Estimated by a model fitted to DFT

{"compound": "diamond cubic Si", "space_group": "Fd-3m", "system": "Bi on Si's site next to interstitial Co", "method": "ML-predicted HSE06", "binding energy (positive if they attract) (Fermi level at the conduction band's bottom) [eV]": 0.24}
{"compound": "quartz (SiO2)", "space_group": "P3221", "system": "single As atom replacing Si as a nearest neighbour of the Y-on-Si substitution", "method": "ML-HSE06", "remark": "shallow levels aren't counted", "thermodynamic +1/0 level above the valence band [eV]": 1.12}
{"compound": "zinc-blende ZnSe", "space_group": "F-43m", "system": "one C atom in place of a host Se atom in the first coordination shell of C substituting for Se", "method": "estimated HSE06", "association energy for C_Se(-2) + C_Se(-1) → C_Se–C_Se(-3) [eV]": -0.35}
{"compound": "crystalline InGaZnO4, with Ga and Zn ordered in rows", "system": "Zn monovacancy and the Re_Zn substitutional defect side by side", "method": "ML-HSE06", "remark": "shallow levels aren't counted", "ε(+3/+2) above the valence band maximum [eV]": 0.15}
{"compound": "wurtzite AlN", "system": "Li interstitial and an extra H atom between lattice sites on neighbouring sites", "method": "ML-estimated HSE06", "binding energy of the pair in charge state 0 [eV]": 0.98}
{"compound": "C", "space_group": "Fd-3m", "system": "Ti interstitial, q = +2, diamond-cubic", "method": "surrogate HSE06", "migration enthalpy [eV]": 1.42}
{"compound": "tetragonal ZrO2", "system": "W_int, q = 0", "method": "surrogate HSE06", "migration barrier [eV]": 1.85}
{"compound": "wurtzite GaN", "system": "nearest-neighbour configuration of the S_N substitutional defect and the Co interstitial", "method": "surrogate HSE06", "binding energy associated with S_N(+1) + Co_i(+2) → S_N–Co_i(+3) [eV]": -1.28}
{"compound": "2H-WSe2", "space_group": "P63/mmc", "system": "Li on W's site next to Mo on W's site", "method": "surrogate HSE06", "association energy for Li_W(+1) + Mo_W(0) → Li_W–Mo_W(+1) [eV]": 0.1}
{"compound": "rhombohedral LaAlO3", "system": "one Hf atom in place of a host Al atom immediately neighbouring Ca substituting for La", "method": "ML-HSE06", "binding energy of the neutral pair [eV]": 5.35}
{"compound": "β-Ga2O3", "system": "Mo on Ga's site next to interstitial Cl", "method": "estimated HSE06", "pair binding energy at total charge 0 [eV]": 0.71}
{"compound": "zinc-blende GaAs", "system": "complex of Be at a site normally held by Ga and the W-on-Ga substitution at nearest-neighbour separation", "method": "estimated HSE06", "fixed-charge binding energy (q = 0) [eV]": 0.3}
{"compound": "hexagonal La2O3", "system": "Be_La-N_O complex", "method": "ML-HSE06", "pair binding energy (Be_La(-1) + N_O(0) → Be_La–N_O(-1)) [eV]": 0.28}
{"compound": "h-BN", "space_group": "P63/mmc", "system": "Si on B's site next to interstitial K", "method": "ML-predicted HSE06", "binding energy evaluated at the conduction band's bottom [eV]": 1.37}
{"compound": "4H-SiC", "system": "Ga on C's site next to O on C's site", "method": "ML-predicted HSE06", "remark": "shallow levels aren't counted", "ε(+2/+1) referenced to the valence band edge [eV]": 0.34}
{"compound": "HfO2", "space_group": "P21/c", "system": "Fe_Hf–V_Hf pair in the -4 charge state, monoclinic", "method": "ML-predicted r2SCAN", "rate-limiting migration barrier [eV]": 2.56}
{"compound": "theta-Al2O3", "space_group": "C2/m", "system": "nearest-neighbour configuration of N at an interstitial site and the Te_O substitutional defect", "method": "estimated HSE06", "complex binding energy with E_F at the valence band's top [eV]": -0.87}
{"compound": "sinoite (Si2N2O)", "system": "1NN complex of a single C atom replacing O with Ga occupying one Si site", "method": "surrogate HSE06", "complex binding energy, C_O(-1) + Ga_Si(-1) → C_O–Ga_Si(-2) [eV]": -1.05}
{"compound": "zircon, ZrSiO4", "system": "interstitial S, q = +2", "method": "ML-predicted r2SCAN", "migration energy [eV]": 1.32}
{"compound": "diamond-cubic Ge", "space_group": "Fd-3m", "system": "one Zn atom in place of a host Ge atom as a nearest neighbour of an extra O atom between lattice sites", "method": "ML-predicted HSE06", "binding energy (positive if they attract) (between neutral defects) [eV]": 0.21}
{"compound": "zinc-blende GaP", "space_group": "F-43m", "system": "nearest-neighbor pair of a missing P atom and Sb replacing a Ga atom", "method": "estimated HSE06", "fixed-charge binding energy (q = +1) [eV]": 1.99}
{"compound": "wurtzite ZnO", "space_group": "P63mc", "system": "sodium substituting for zinc next to strontium replacing a zinc atom", "method": "estimated HSE06", "binding energy (positive if they attract) (Na_Zn(-1) + Sr_Zn(0) → Na_Zn–Sr_Zn(-1)) [eV]": -0.04}
{"compound": "hafnon, HfSiO4", "system": "Mg substituting for Si beside substitutional Ag on the Hf sublattice", "method": "estimated HSE06", "remark": "shallow levels aren't counted", "transition level above valence band (-1/-2) [eV]": 1.83}
{"compound": "Cu2O", "space_group": "Pn-3m", "system": "complex of In in place of one Cu atom and a Mo_Cu substitution", "method": "surrogate HSE06", "remark": "shallow levels aren't counted", "ε(+2/+1) − E_V [eV]": 0.66}
{"compound": "bulk 2H-MoS2", "system": "P at a site normally held by Mo immediately neighbouring the N_S substitutional defect", "method": "ML-HSE06", "remark": "shallow levels aren't counted", "-1/-2 thermodynamic level (from VBM) [eV]": 0.83}
{"compound": "zinc-blende AlAs", "space_group": "F-43m", "system": "vacancy of Al next to interstitial Cr", "method": "ML-predicted HSE06", "reaction energy gain for v_Al(-1) + Cr_i(+1) → v_Al–Cr_i(0) [eV]": 2.05}
{"compound": "β-Si3N4", "system": "complex of As on the N sublattice and Na on the Si sublattice at nearest-neighbour separation", "method": "ML-estimated HSE06", "remark": "shallow levels aren't counted", "transition level below conduction band (-2/-3) [eV]": 1.96}
{"compound": "tetragonal rutile stannic oxide", "system": "vanadium in an interstitial position complexed with a bromine atom occupying an oxygen lattice site", "method": "surrogate HSE06", "binding energy of the complex (positive if bound) for Br_O⁺¹ + vanadiumᵢ⁺³ ⇌ (Br_O-vanadiumᵢ)⁺⁴ [eV]": -0.96}
{"compound": "quartz-type GeO2", "system": "interstitial Mn, q = +1", "method": "ML-r2SCAN", "migration enthalpy [eV]": 0.3}
{"compound": "zinc-blende InP", "system": "Cd_In-Ga_P pair", "method": "ML-HSE06", "remark": "shallow levels aren't counted", "+3/+1 ionization level above the VBM [eV]": 0.41}
{"compound": "sphalerite-type CdTe", "system": "Si_Te-Cr_i pair", "method": "ML-predicted HSE06", "remark": "shallow levels aren't counted", "transition level for +2/0 relative to the VBM [eV]": 0.24}
{"compound": "Ni", "system": "La_Ni-V_Ni pair, fcc", "method": "estimated r2SCAN", "migration barrier [eV]": 1.73}